Surrogate-model predictions

Na on Ge's site next to Sn on Ge's site in diamond-cubic Ge (Fd-3m) was studied in ML-predicted HSE06, where its E_bind (EF at midgap, > 0 is attractive) equals 0.38 eV.
A complex of an interstitial Li atom and F incorporated on the N sublattice in h-BN (#194) was studied in ML-predicted HSE06, where its E_bind (F_N[0] + Liᵢ[+1] ⇌ (F_N-Liᵢ)[+1], > 0 is attractive) equals 0.83 eV.
Within ML-HSE06, a complex of Ga incorporated on the In sublattice and Cu incorporated on the In sublattice in cubic In₂O₃ is found to have an E_bind (Cu_In[0] + Ga_In[0] ⇌ (Cu_In-Ga_In)[0], > 0 is attractive) of 0.11 eV.
Within ML-predicted HSE06, a complex of an interstitial F atom and Y incorporated on the Hf sublattice in ordered Hf₀.₅Zr₀.₅O₂ (#7) (atomically ordered alloy) is found to have an E_bind (neutral pair from neutral constituents, > 0 is attractive) of 1 eV.